Q: What does ML-r2SCAN+rVV10 give for Sr3Rh2Sb3 (space group Cmcm)?
A: The R at λ = 633 nm is 41.3 %.

Task: estimate the ML-r²SCAN result for tetragonal Ba2ZnSn3Ge4 (barium zinc tin germanide) (space group No. 115).
Answer: R at λ = 633 nm 56.7 %